PbSe (111) covered by La₂GeI₂ (0001), fit 2
functional: ML-r²SCAN+rVV10
remark: this method failed a lab check
work of separation W_sep: 0.2 J/m^2

Fe (110) covered by Ag (111)
functional: ML-r²SCAN+rVV10
remark: this method failed a lab check
work of separation W_sep: 3.0 J/m^2